Surrogate-model predictions

| crystal | space group | case | theory | result |
|---|---|---|---|---|
| θ-Al2O3 | - | Bi in interstitial configuration carrying total charge +5 | estimated HSE06 | migration barrier 2.46 eV |
| GaP | - | Pd in interstitial configuration carrying total charge 0, zinc-blende | ML-HSE06 | migration barrier 0.5 eV |
| ZnSe | - | interstitial Pd in charge state 0, zinc-blende | ML-predicted HSE06 | diffusion barrier 0.46 eV |
| In2O3 | Ia-3 | I migration by the vacancy mechanism, bixbyite, on O's site, paired with a vacancy of O, charge +1 | surrogate r2SCAN | diffusion barrier 2.99 eV |